Estimates from a network trained on simulations for known or invented materials.

Cu1 Pd4 Sb3 [Pmmm] / ML-DFT-r2SCAN / interband ε2 (0.5 eV): 89
Hf4Ru2PdZn [R-3m] / ML-DFT-r2SCAN / interband ε2 (0.5 eV): 75
SrNi2In2 [P4/nmm] / ML-DFT-r2SCAN / interband ε2 (0.5 eV): 83
Ba1 Fe1 Rh1 Zn1 [R3m] / ML-DFT-r2SCAN / interband ε2 (0.5 eV): 41.8
Hf2 Ni3 Zr1 [P63/mmc] / ML-DFT-r2SCAN / interband ε2 (0.5 eV): 83
SrV3In2 [P6/mmm] / ML-DFT-r2SCAN / interband ε2 (0.5 eV): 32.4
HfPd5Si [P4/mmm] / ML-DFT-r2SCAN / interband ε2 (0.5 eV): 7.8
Cu2 Ni3 S4 [P21/c] / ML-DFT-r2SCAN / interband ε2 (0.5 eV): 38.3
Au1 Sn4 Te3 Y2 [P-4m2] / ML-DFT-r2SCAN / interband ε2 (0.5 eV): 33.8
Bi1 Pd5 Si1 [P4/mmm] / ML-DFT-r2SCAN / interband ε2 (0.5 eV): 49
ZnMnInS4 [Imma] / ML-DFT-r2SCAN / interband ε2 (0.5 eV): 9.9
Co1 Ir4 Pt1 Zn2 [R3m] / ML-DFT-r2SCAN / interband ε2 (0.5 eV): 109
In1 Nb1 [P212121] / ML-DFT-r2SCAN / interband ε2 (0.5 eV): 64
Pt12 Sc2 Sm5 Y5 [Cmcm] / ML-DFT-r2SCAN / interband ε2 (0.5 eV): 62
In9 Rh2 Zr3 [Immm] / ML-DFT-r2SCAN / interband ε2 (0.5 eV): 50
B1 Pd4 Ti1 [C2/c] / ML-DFT-r2SCAN / interband ε2 (0.5 eV): 58
Co8 Mg2 Ti1 [C2/m] / ML-DFT-r2SCAN / interband ε2 (0.5 eV): 79
Al10 Au4 Ni2 Y3 Zn5 [Fm-3m] / ML-r²SCAN+rVV10 / interband ε2 (0.5 eV): 73
Ga1 Mg1 W1 Zr1 [F-43m] / ML-DFT-r2SCAN / interband ε2 (0.5 eV): 28.5
Cu5 Rh1 [P6/mmm] / ML-DFT-r2SCAN / interband ε2 (0.5 eV): 66
Ru3 Sr3 Zn1 [Cmcm] / ML-DFT-r2SCAN / interband ε2 (0.5 eV): 28.8
Al1 Cr3 Mn16 Te32 [C2] / ML-r²SCAN+rVV10 / interband ε2 (0.5 eV): 22.9
Li5 Ni2 Sr1 [Immm] / ML-DFT-r2SCAN / interband ε2 (0.5 eV): 57
Ca1 Co4 P2 [P42/mnm] / ML-DFT-r2SCAN / interband ε2 (0.5 eV): 52